Surrogate-model predictions

| Compound | Functional | Remark | Work of separation [J/m²] |
|---|---|---|---|
| Pm-3m CoAl(110) on P-3m1 BaMg2Bi2(10-11) | ML-r²SCAN+rVV10 | this method failed a lab check: work of separation | 1.24 |
| cubic LaSe(100) covered by cubic HfC(100) | ML-r²SCAN+rVV10 | - | 1.17 |